Machine-learning estimates, not calculations

Q: What does estimated HSE06 give for the Mg_Ti–W_Ti complex in anatase (titania) (remark: shallow levels aren't counted)?
A: The Ec − ε(3+/2+) is 3.06 eV.

Task: estimate the ML-HSE06 result for the Bi_C–In_Si complex in 4H-carborundum.
Answer: pair binding energy ((Bi_C–In_Si)²⁺ from Bi_C²⁺ + In_Si⁰, energy cost of separating the pair) 0.95 eV

Task: estimate the ML-predicted HSE06 result for the Ti_B–Naᵢ complex in boron nitride (BN) (F-43m) (remark: shallow levels aren't counted).
Answer: Ec − ε(2+/+) 2.99 eV

Task: estimate the estimated HSE06 result for Li on Ga's site next to interstitial Ni in beta-Ga2O3 (C2/m).
Answer: pair binding energy ((Li_Ga–Niᵢ)⁰ from Li_Ga²⁻ + Niᵢ²⁺, energy cost of separating the pair) 2.9 eV